Source of all values: a machine-learned model estimating the named method's output, not calculations or measurements. Some random noise has been added.

With ML-predicted HSE06, the pair binding energy for neutral pair from neutral constituents (positive = bound) for La on Sn's site next to interstitial Ru in rutile SnO2 (P42/mnm) is about 3.3 eV.
Turning to the Cu_Mo substitutional defect paired with a single barium atom replacing Mo at nearest-neighbour distance in monolayer MoSe2, the ML-predicted HSE06 neutral-pair binding energy (positive when the pair is more stable than its separate neutral parts) amounts to 1.77 eV.
Checked the ML-predicted HSE06 pairing energy (neutral defects, > 0 is attractive) for the Si_N-Al_i associate in wurtzite gallium(III) nitride and got 3.3 eV.
In the ML-predicted HSE06 description of O on P's site next to Si on P's site in zinc-blende GaP (F-43m), the binding energy (positive if they attract) (between neutral defects) is 1.9 eV.
With the ML-predicted HSE06 functional, the binding energy (positive if they attract) (between neutral defects) for Br on N's site next to interstitial Zr in h-BN (P63/mmc) works out to about 1.57 eV.
Result for Ca on Be's site next to interstitial Zn in wurtzite BeO (P63mc), ML-predicted HSE06 level, pairing energy (energy cost of separating the pair) for neutral pair from neutral constituents: about 0.7 eV.
